Task: estimate the ML-r2SCAN+rVV10 result for the (110) surface of RbSm3Ag2I4Cl8 (space group P4/nbm).
Answer: surface energy γ 0.29 J m⁻²

Task: estimate the ML-r2SCAN with HSE06 band edges result for Ir vacancy in IrPS (space group P213) (remark: further charges may be stable).
Answer: (0/1−) charge transition level above the VBM 1.41 eV

Task: estimate the ML-r2SCAN+rVV10 result for Cl6 Gd1 Pu1 (space group C2, no. 5).
Answer: me* 21.1 m0

Q: What does ML-r2SCANh give for Dy1 O4 Zr1 (space group C2/m, no. 12)?
A: The ion-clamped dielectric constant is 3.88.